A fitted model's guesses:

CuAu (101)/cubic perovskite-structured KMgF₃ (110) interface / ML-r2SCAN+rVV10 (remark: this method failed a lab check) / W_sep: 0.51 J/m²
C2 Cr3 Ga2 V1 [P3m1] / ML-r2SCAN / formation energy: -0.22 eV per atom
Ba2 Ga1 Te5 Ti1 [Cmc2₁] / ML-r2SCAN+rVV10 / bulk modulus: 34.3 GPa
UVCl6 [C2/m] / ML-r2SCAN+U+rVV10 / electron effective mass m*: 6.4 m0
HfO₂–ZrO₂–Ta₂O₅ glass (45.7 mol% HfO₂, 45.7 mol% ZrO₂, 8.7 mol% Ta₂O₅) / ML-r2SCAN with HSE06's shift (remark: a learned potential made the glass; this method failed a lab check) / estimated optical gap E_opt from Tauc extrapolation: 4.97 eV
amorphous Se69Sc20Mg11 oxide / ML-r2SCAN (remark: a learned potential made the glass) / estimated band gap including tail states: 3.29 eV
1L-WS₂ supported on Cu (100) / ML-r2SCAN+rVV10 / rigid work of separation: 0.95 J/m²
Co2 In1 N1 Ni1(114) [P4/mmm] / ML-r2SCAN / electron work function: 4.56 eV